Estimates, from a fitted model

For each compound: ML-estimated shear modulus [GPa]; ML-estimated point of fusion [K]; ML-estimated mean atomic volume [Å³]; ML-estimated enthalpy of formation [eV/atom]; ML-estimated highest optical mode frequency [wavenumbers]
TbTi2Rh2 = 33.8 1698 17.71 -0.71 270
ReCu2Al = 79 1536 13.08 -0.10 310
In3Mn2Cs2Sb5 = 13.9 936 34.0 -0.34 210
Ti3Si0.3Ge0.7C2 = 133 2467 12.18 -0.90 680
AgCY2 = 37.0 1585 21.0 -0.44 490
Gd0.92Y0.08 = 22.4 1475 33.0 -0.09 130
WSe4Pb = 13.0 1026 26.2 -0.36 310
RbBr4Cl3 = 4.33 331 32.5 -0.62 350
CsTi2O = 25.7 1521 22.5 -1.30 490
TaNbFe2O8 = 79 1813 11.20 -2.46 850
GaMn2B2 = 94 1546 9.61 -0.35 790
W2Y = 66 2573 19.85 0.04 270
Fe9AlY2 = 53 1580 14.74 -0.15 330
SClN = 5.7 287 21.7 0.24 1300
BeAgF3 = 21.9 779 11.80 -2.56 810
Cr3Sb4AsO15 = 53 1389 12.62 -1.81 870
ZnKCl3 = 8.8 582 26.3 -1.82 320
Ga2CaDy2O7 = 61 1961 12.95 -3.16 740
V2SrH8O10 = 18.8 736 10.28 -1.71 2700
FeKI3 = 6.9 745 35.8 -0.92 210
Fe0.282Sc0.658O (Fm-3m) = 77 2209 11.42 -3.15 580
H0.36Nb3Sn0.54 = 58 1849 16.84 -0.17 580
MoAl6O11 = 113 2008 9.48 -3.16 890
W0.85V0.15P = 129 1967 14.31 -0.48 490